Within ML-r²SCAN, the ZrB₂–InAlP₂ (001) interface is found to have an interfacial energy of 1.2 J/m^2.

Within ML-r²SCAN, the Rh₂P–Si (111) interface is found to have an interfacial energy of 0.0 J/m^2.